Predictions of a model fitted to DFT for known or invented materials.

## SrSnB2O6 (#148), (10-14) surface, from the bulk band edges
ML-HSE06 results
electron affinity: 2.1 eV

## LiMo2As5O18 (P2/m)
ML-r2SCAN+U results
distance to the next conduction band of its spin: 0.0 eV